Ba21Si25Te54 glass (at.%)
functional: ML-r2SCAN+rVV10
remark: a learned potential made the glass
E: 21.7 GPa